1. RuBeSi (Fdd2, #43), beryllium vacancy (V_Be): ML-r2SCAN with HSE06 band edges (remark: further charges may be stable) (-/0) acceptor level above the valence band 0.03 eV
2. AgCuZnSnTe4 (I-4, #82), carbon at the tellurium position (C_Te): ML-r2SCAN+rVV10 with HSE06 band edges (remark: further charges may be stable) (-/0) acceptor level above the valence band 0.11 eV
3. Cu2CoSiTe2Se2 (C2, #5), tellurium vacancy (V_Te): ML-DD-RSH-CAM (remark: further charges may be stable) (-/0) acceptor level above the valence band 0.99 eV
4. PrOBr (P4/nmm, #129), vanadium at the bromine position: ML-r2SCAN+rVV10 with HSE06 band edges (remark: further charges may be stable; 4f levels left out) (-/0) acceptor level above the valence band 3.69 eV
5. Ag2GeTe2S (Cmc21, #36), silver vacancy (V_Ag): ML-HSE06 (remark: further charges may be stable) (-/0) acceptor level above the valence band 0.06 eV
6. ordered Mg0.5Cd0.5Te (R3m, #160), lithium at the magnesium position (Li_Mg): ML-HSE06 (remark: further charges may be stable) (-/0) acceptor level above the valence band 0.16 eV
7. BiIn2GaS6 (P21/m, #11), gold at the gallium position (Au_Ga): ML-HSE06 (remark: further charges may be stable) (-/0) acceptor level above the valence band 1.47 eV
8. GaSb (P63mc, #186), copper at the gallium position (Cu_Ga): ML-r2SCAN with HSE06 band edges (remark: further charges may be stable) (-/0) acceptor level above the valence band 0.00 eV
9. CaFe2O4-type SrIn2O4, magnesium at the indium position (Mg_In): ML-r2SCAN with HSE06 band edges (remark: further charges may be stable) (-/0) acceptor level above the valence band 1.08 eV
10. InAlNbSe5 (C2), Al vacancy: ML-HSE06 (remark: further charges may be stable) (-/0) acceptor level above the valence band 0.41 eV
11. WO2Cl2 (Pmc21), interstitial Cl: ML-DD-RSH-CAM (remark: further charges may be stable) (-/0) acceptor level above the valence band 3.75 eV
12. β-CuNb2O6, oxygen vacancy (V_O): ML-DD-RSH-CAM (remark: further charges may be stable) (-/0) acceptor level above the valence band 3.99 eV
13. Mg3(AsO4)2 (R-3m, #166), native oxygen interstitial (O_i): ML-HSE06 (remark: further charges may be stable) (-/0) acceptor level above the valence band 3.60 eV
14. Be2VN3 (Cmc21), V vacancy: ML-HSE06 (remark: further charges may be stable) (-/0) acceptor level above the valence band 2.40 eV
15. ordered Ga0.75Al0.25N (Pm, #6), magnesium at the gallium position (Mg_Ga): ML-HSE06 (remark: further charges may be stable) (-/0) acceptor level above the valence band 0.36 eV
16. Mg2NF (I41/amd), V on Mg's site: ML-r2SCAN with HSE06 band edges (remark: further charges may be stable) (-/0) acceptor level above the valence band 3.60 eV